CuAlOS in P21/c, point defect Mg(i) by an ML model of the study of a defect (r²SCAN, against HSE06's band edges) (remark: further charges may be stable) -> defect formation energy at mid-gap under the most favorable growth conditions 4.55 eV
CsKZn2As2 in P31m, point defect Vac(As), in the growth that favours it most by ML-r²SCAN with HSE06 band edges (remark: further charges may be stable) -> formation energy ΔEf with the Fermi level at the center of the bandgap 1.31 eV
La6NiGe2S14 in P3, point defect Vac(S), in the growth that favours it most by ML-r²SCAN+rVV10 with HSE06 band edges (remark: further charges may be stable) -> formation energy ΔEf with the Fermi level at the center of the bandgap 1.09 eV
SrGaGe14Se7S10 in P1, point defect F(S), in the growth that favours it most by ML-r²SCAN+rVV10 with HSE06 band edges (remark: further charges may be stable) -> formation energy ΔEf with the Fermi level at the center of the bandgap 0.92 eV
InAl2As3 in Cc, point defect Al(i), in the growth that favours it most by ML-r²SCAN with HSE06 band edges (remark: further charges may be stable) -> formation energy ΔEf with the Fermi level at the center of the bandgap 3.47 eV
CrONH in P3m1, H vacancy by an ML model of the study of a defect (r²SCAN+rVV10, against HSE06's band edges) (remark: further charges may be stable) -> defect formation energy at mid-gap under the most favorable growth conditions 1.05 eV
Ag2CdSiTe2Se2 in C2, Sn on Te's site, in the growth that favours it most by ML-r²SCAN+rVV10 with HSE06 band edges (remark: further charges may be stable) -> formation energy ΔEf with the Fermi level at the center of the bandgap 1.66 eV
strontium telluride (SrTe) in P3221, point defect H(i), in the growth that favours it most by ML-r²SCAN+rVV10 with HSE06 band edges (remark: further charges may be stable) -> formation energy ΔEf with the Fermi level at the center of the bandgap 1.86 eV
zinc germanium phosphide (ZnGeP2) in I-42d, point defect Cr(Ge), in the growth that favours it most by ML-r²SCAN with HSE06 band edges (remark: further charges may be stable) -> formation energy ΔEf with the Fermi level at the center of the bandgap 1.17 eV
hafnon (hafnium silicate), point defect Na(i) by an ML model of the study of a defect (r²SCAN, against HSE06's band edges) (remark: further charges may be stable) -> defect formation energy at mid-gap under the most favorable growth conditions 2.28 eV
KNpVO6 in C2, point defect Va(K), in the growth that favours it most by ML-r²SCAN with HSE06 band edges (remark: further charges may be stable) -> formation energy ΔEf with the Fermi level at the center of the bandgap 1.21 eV
ruthenium diantimonide (RuSb2) in Pnnm, point defect S(Sb), in the growth that favours it most by ML-r²SCAN with HSE06 band edges (remark: further charges may be stable) -> formation energy ΔEf with the Fermi level at the center of the bandgap 0.68 eV
potassium telluride (K2Te) in Fm-3m, point defect Ba(K), in the growth that favours it most by ML-r²SCAN+rVV10 with HSE06 band edges (remark: further charges may be stable) -> formation energy ΔEf with the Fermi level at the center of the bandgap -0.50 eV
MgSnBr6 in R-3, point defect Mg(Sn), in the growth that favours it most by ML-r²SCAN with HSE06 band edges (remark: further charges may be stable) -> formation energy ΔEf with the Fermi level at the center of the bandgap 1.60 eV
Ag2Al2Se3S in C2, point defect Sc(Al) by an ML model of the study of a defect (r²SCAN, against HSE06's band edges) (remark: further charges may be stable) -> defect formation energy at mid-gap under the most favorable growth conditions 0.74 eV
C15H16N2O2 in P-1, interstitial O, in the growth that favours it most by ML-r²SCAN with HSE06 band edges (remark: further charges may be stable) -> formation energy ΔEf with the Fermi level at the center of the bandgap 1.67 eV